{"formula": "a-Si0.35Ge0.34Ta0.22Nb0.09O2.16", "xc": "ML-r²SCAN+rVV10", "remark": "a learned potential made the glass", "ΔEf [eV per atom]": -2.55}
{"formula": "film of cubic LaSe(100) on rhombohedral Sr3P2O8(0001)", "xc": "ML-r²SCAN+rVV10 with HSE06 band edges", "remark": "this method failed a lab check", "n-type barrier height [eV]": 2.21}
{"formula": "TaCa2Na3Se6", "sg": "C2/m, no. 12", "xc": "ML-DFT-HSE06", "estimated band gap [eV]": 1.78}
{"formula": "β-Al2O3/β-AlIn0.25Ga0.75O3 on β-Ga2O3(001)", "xc": "an ML model of a dielectric-dependent hybrid with spin–orbit coupling", "remark": "this method failed a lab check", "valence band discontinuity ΔEv (positive if higher in β-Al2O3) [eV]": -0.18}
{"formula": "Hg2Cu9Ca(114) surface", "sg": "I4/mmm, no. 139", "xc": "ML-DFT-r2SCAN", "workfunction [eV]": 4.11}
{"formula": "AgBTeSe", "sg": "I212121, no. 24", "case": "Se vacancy (V_Se)", "xc": "ML-r²SCAN+rVV10 with HSE06 band edges", "remark": "further charges may be stable", "(0/-1) acceptor level above the valence band [eV]": 1.07}
{"formula": "FrHf2Os3Br21", "sg": "R-3", "xc": "ML-DFT-HSE06", "electronic contribution to the dielectric constant": 4.71}
{"formula": "Cu(111)/KMgF3(110)", "xc": "ML-r²SCAN+rVV10 with HSE06 band edges", "n-type barrier height [eV]": 3.55}